Estimates for ideal, clean interfaces

* CrSi2-type NbGe$_2$(10-10) on a B3 BeTe(110) substrate: ML-estimated r²SCAN+rVV10 (remark: this method failed a lab check: work of separation) work of separation 1.18 J/m²
* kesterite-type Cu$_2$ZnGeTe$_4$(001) on a cubic SrS(100) substrate: ML-estimated r²SCAN+rVV10 work of separation 0.7 J/m²
* CuAu(101) on CaZrO3(001) (orthorhombic perovskite structure): ML-estimated r²SCAN+rVV10 (remark: this method failed a lab check: a work of adhesion's change between two substrates) work of separation 1.02 J/m²
* orthorhombic ZrPtGe(001) on a hexagonal Sc$_5$Ge$_3$(0001) substrate: ML-estimated r²SCAN+rVV10 work of separation 3.43 J/m²
* hexagonal Ti$_2$InN(0001) on a hexagonal AuSn(0001) substrate: ML-estimated r²SCAN+rVV10 work of separation 3.63 J/m²
* trigonal Ag$_2$F(01-11) on a cubic Mo$_3$Ge(111) substrate: ML-estimated r²SCAN+rVV10 work of separation 2.78 J/m²
* CuPd(110) on LiF(110) (rock salt structure): ML-estimated r²SCAN+rVV10 (remark: this method failed a lab check: a work of adhesion's change between two substrates) work of separation 0.67 J/m²
* Fm-3m Al(111) on Pm-3m KNiF3(100): ML-estimated r²SCAN+rVV10 (remark: this method failed a lab check: work of separation) work of separation 0.61 J/m²
* CsCl-type YAg(110) on a cubic SrF$_2$(111) substrate: ML-estimated r²SCAN+rVV10 (remark: this method failed a lab check: work of separation) work of separation 0.88 J/m²
* rhombohedral KLaTe$_2$(10-11) on a tetragonal InPS$_4$(100) substrate: ML-estimated r²SCAN+rVV10 work of separation 0.2 J/m²
* cubic GaAs(111)A on a hexagonal ZnS(0001)A substrate: ML-estimated r²SCAN+rVV10 work of separation 1.07 J/m²
* Sr(111) on B-ended VB2(0001) (aluminium diboride structure): ML-estimated r²SCAN+rVV10 (remark: this method has passed no lab check, and failed one on pairs that react) work of separation 2.94 J/m²